Estimates, from a fitted model

Columns: ML-estimated band-gap energy [eV]; ML-estimated dielectric constant; ML-estimated Debye temperature [K]; ML-estimated atomic volume [Å³]
Cs₂Be₃ZnSn₃S₁₁, 2.90 8.4 240 24.8
CdIn₂S₂Se₂, 1.93 11.0 200 25.6
Ba₂BSe₄, 2.40 11.8 170 29.0
Cs₂AgBi₀.₄₆In₀.₅₄F₆, 3.76 11.4 210 19.39
CsCr₅Se₈, 0.78 14.1 250 21.7
CdErSe₂Cl, 2.42 13.0 190 26.0
Ba₂MgAl₀.₄B₅.₆O₁₂, 6.74 7.3 430 11.44
Hf₀.₀₅Ti₀.₉₅Fe₁.₃₃Sb, 0.52 40.6 390 15.97